Properties predicted by machine learning for materials that may not exist (not calculations):

Task: estimate the ML-r2SCAN+U result for hexagonal Sn2Mo3O8 (P63mc) (temp. 300 K).
Answer: lattice thermal conductivity (c) 2.5 W/(m K)

Q: What does ML-r2SCAN+rVV10 give for tetragonal SrCaPo2 (I-42d)?
A: The magnetic moment is 0.00 μB per atom.

Q: What does ML-r2SCAN give for tetragonal Mg2Ir5B2Si (P4/mbm)?
A: The Debye temperature is 425 K.

Q: What does ML-r2SCAN+U give for triclinic Cu2Mn3Sn(PO4)6 (P1)?
A: The density is 3.8 g/cm³.

Q: What does ML-r2SCAN give for tetragonal Pd5TiSe (P4/mmm)?
A: The plasmonic quality −ε1/ε2 at 633 nm is 0.1.

Q: What does ML-r2SCAN give for orthorhombic Y4Zr2V9Se18 (Pmm2)?
A: The elastic constant (C11) is 136 GPa.

Task: estimate the ML-r2SCAN result for tetragonal Cs3Ca2Cl2F5 (I4/mmm).
Answer: estimated least direct gap 6.4 eV

Task: estimate the ML-r2SCAN result for Sc4SnPSe2 (P2/m).
Answer: universal anisotropy index 0.5